The numbers that follow are not calculations or measurements: all are machine-learned estimates of what the specified method would give. Some random noise has been added.

The ML-r2SCAN number for the interfacial segregation energy of an interface between amorphous CaO and Si(001) containing the Nb_i defect (remark: an idealized interface; a learned potential made the glass) is 0.47 eV.
Property: work of separation after relaxation; system: Ru(0001) on TiSi2(010) (C54 structure) with S at 6.2 atoms per nm² between them (remark: this method has passed no lab check, and failed one on pairs that react); ML-r2SCAN+rVV10 value: 2.52 J/m².
ML-r2SCAN | an interstitial N atom at the junction of Yb (fcc) and Si(111) (remark: an idealized interface) | dopant segregation energy | about -2.48 eV
In this work, the association energy (energy released on pairing, with all species neutral) for SrTiO3 containing a single Mg atom replacing Sr and interstitial H as nearest neighbours at the ML-HSE06 level is 1.3 eV.
Property: work of separation after relaxation; system: a film of Ru(0001) on lithium niobate-type LiTaO3(10-10) with C impurities at 1.1e15 cm⁻² at the interface (remark: not checked against measurements); ML-r2SCAN value: 0.9 J/m2.
The ML-HSE06 binding energy (drop in energy from two distant neutral defects to one neutral pair) for an interstitial Ru atom adjacent to N on the Si sublattice in Si (Fd-3m) is 1.9 eV.
The ML-HSE06 number for the pair binding strength (energy by which the neutral pair lies below its separate neutral constituents) of one Zr atom in an interstitial position and Br on the O sublattice on neighbouring sites in HfO2 (Pca21) is -0.9 eV.
The relaxed work of separation for In(101) deposited over F at a coverage of 0.22 ML on lithium niobate-type LiNbO3(11-20) (remark: this method failed a lab check: a work of adhesion's change between two substrates), according to ML-r2SCAN+rVV10, is about 1.11 J/m2.
For an extra Ti atom between lattice sites added to the P2V cluster in Si (Fd-3m), we find the ML-HSE06 incremental binding energy (separate cluster and interstitial minus the combined complex, all neutral) to be 2.82 eV.
With exchange and correlation described by ML-r2SCAN+rVV10, the relaxed interfacial work of separation for Cu(111) on Sr-ended orthorhombic perovskite-type SrZrO3(101) with an amount of Si equivalent to 0.50 ML where the two meet (remark: this method failed a lab check: a work of adhesion's change between two substrates) is 1.12 J/m2.
